* SnGeSe2 (space group Pm): ML-r2SCAN+rVV10 stiffness coefficient c66 31.2 GPa
* SnZn₃Sr₂ (space group #69): ML-DFT (r2SCAN) mean atomic volume 26.5 Å³/atom
* TiCaBi₂O₆ (space group #8): ML-DFT (r2SCAN) electron mass parallel to the c-axis 0.58 mₑ
* MgCu₂SiTe₃S (space group #8), Pt_Mg defect, growth conditions giving the lowest defect formation energy: ML-r2SCAN+rVV10 with HSE06 band edges (remark: further charges may be stable) formation energy at the VBM for charge state 0 1.75 eV